# Machine-learning estimates for known or invented materials (not calculations)

At the ML-r²SCAN+rVV10 level, KBaBr$_3$ (Pnma) (for T = 300 K) shows a polycrystalline lattice thermal conductivity (100 nm grain size) of 0.414 W/mK. According to ML-r²SCAN, Na2MnO3 (C2/c) (at 300 K) has a polycrystalline lattice thermal conductivity (100 nm grain size) of 7.2 W/mK. According to ML-r²SCAN+rVV10, AlScBa2S5 (Cmc21, no. 36) (300 K) has a polycrystalline lattice thermal conductivity (100 nm grain size) of 1.92 W/mK. According to ML-r²SCAN, BaCaMgCrN$_4$ (C2/m) (for T = 300 K) has a polycrystalline lattice thermal conductivity (100 nm grain size) of 2.51 W/mK. At the ML-r²SCAN+rVV10 level, Y$_2$SnSe$_4$ (Fd$\bar{3}$m) (for T = 300 K) shows a polycrystalline lattice thermal conductivity (100 nm grain size) of 1.27 W/mK. At the ML-r²SCAN+U level, Ba3Fe3TaSi2O14 (P321) (at 300 K) shows a polycrystalline lattice thermal conductivity (100 nm grain size) of 1.61 W/mK. According to ML-r²SCAN, ZnAu2F8 (R3) (at 300 K) has a polycrystalline lattice thermal conductivity (100 nm grain size) of 1.20 W/mK. According to ML-r²SCAN+rVV10, Al$_2$SeBrF$_5$ (Cm) (for T = 300 K) has a polycrystalline lattice thermal conductivity (100 nm grain size) of 2.19 W/mK. At the ML-r²SCAN+U level, Sr$_2$TaMoO$_6$ (Fm$\bar{3}$m) (for T = 300 K) shows a polycrystalline lattice thermal conductivity (100 nm grain size) of 4.9 W/mK. According to ML-r²SCAN, SrPdTeO$_6$ (P$\bar{3}$1c) (for T = 300 K) has a polycrystalline lattice thermal conductivity (100 nm grain size) of 6.5 W/mK. According to ML-r²SCAN, Ba3Ca3Al2P6 (Pnma) (at 300 K) has a polycrystalline lattice thermal conductivity (100 nm grain size) of 1.38 W/mK. At the ML-r²SCAN level, LiAuGa$_2$O$_4$ (P$\bar{6}$m2) (for T = 300 K) shows a polycrystalline lattice thermal conductivity (100 nm grain size) of 10.7 W/mK. According to ML-r²SCAN, NaNb$_2$AlZn$_2$Cu$_6$O$_{12}$ (P$\bar{1}$) (for T = 300 K) has a polycrystalline lattice thermal conductivity (100 nm grain size) of 2.44 W/mK. According to ML-r²SCAN, FeIn$_2$SnO$_6$ (R3) (for T = 300 K) has a polycrystalline lattice thermal conductivity (100 nm grain size) of 4.8 W/mK. At the ML-r²SCAN+U level, Fe$_2$MnTaO$_6$ (P1) (for T = 300 K) shows a polycrystalline lattice thermal conductivity (100 nm grain size) of 3.32 W/mK. According to ML-r²SCAN, Ag$_2$PdMn$_2$O$_6$ (C2/m) (for T = 300 K) has a polycrystalline lattice thermal conductivity (100 nm grain size) of 7.5 W/mK. According to ML-r²SCAN+U, FeCr$_3$O$_6$ (R3) (for T = 300 K) has a polycrystalline lattice thermal conductivity (100 nm grain size) of 11.1 W/mK. According to ML-r²SCAN, Ho$_2$OS$_2$ (P2$_1$/c) (for T = 300 K) has a polycrystalline lattice thermal conductivity (100 nm grain size) of 2.47 W/mK. According to ML-r²SCAN, SrGa2P2 (R-3m) (at 300 K) has a polycrystalline lattice thermal conductivity (100 nm grain size) of 6.5 W/mK. According to ML-r²SCAN+U+rVV10, aluminium trichloride (No. 148) (300 K) has a polycrystalline lattice thermal conductivity (100 nm grain size) of 4.5 W/mK. At the ML-r²SCAN level, BiOBr (R$\bar{3}$) (for T = 300 K) shows a polycrystalline lattice thermal conductivity (100 nm grain size) of 1.75 W/mK. According to ML-r²SCAN, BaSnS$_3$ (Cmcm) (for T = 300 K) has a polycrystalline lattice thermal conductivity (100 nm grain size) of 1.79 W/mK. According to ML-r²SCAN, BeMg$_5$Si$_3$ (Cmcm) (for T = 300 K) has a polycrystalline lattice thermal conductivity (100 nm grain size) of 2.36 W/mK. According to ML-r²SCAN+U, Cs$_2$Co$_2$Mo$_3$O$_{12}$ (P2$_1$2$_1$2$_1$) (for T = 300 K) has a polycrystalline lattice thermal conductivity (100 nm grain size) of 0.74 W/mK. At the ML-r²SCAN+U level, ZnSn$_2$GeO$_6$ (R3) (for T = 300 K) shows a polycrystalline lattice thermal conductivity (100 nm grain size) of 2.31 W/mK. According to ML-r²SCAN, AlSnO(BO3) (Pnma) (at 300 K) has a polycrystalline lattice thermal conductivity (100 nm grain size) of 4.5 W/mK. At the ML-r²SCAN+U level, Na$_2$CoO$_3$ (Cmce) (for T = 300 K) shows a polycrystalline lattice thermal conductivity (100 nm grain size) of 2.73 W/mK. At the ML-r²SCAN level, GdCuO$_3$ (Pnma) (for T = 300 K) shows a polycrystalline lattice thermal conductivity (100 nm grain size) of 5.3 W/mK. According to ML-r²SCAN+U, Rb4Ca5ZnSi5Se6O12 (P21/m) (at 300 K) has a polycrystalline lattice thermal conductivity (100 nm grain size) of 0.73 W/mK. According to ML-r²SCAN+U, Lu$_2$Mo$_4$O$_{15}$ (P$\bar{1}$) (for T = 300 K) has a polycrystalline lattice thermal conductivity (100 nm grain size) of 1.10 W/mK. According to ML-r²SCAN+rVV10, Ag$_2$HgSiTe$_2$Se$_2$ (Fmm2) (for T = 300 K) has a polycrystalline lattice thermal conductivity (100 nm grain size) of 0.345 W/mK. At the ML-r²SCAN+U level, Y$_5$Te$_2$O$_{12}$ (Pmn2$_1$) (for T = 300 K) shows a polycrystalline lattice thermal conductivity (100 nm grain size) of 2.27 W/mK.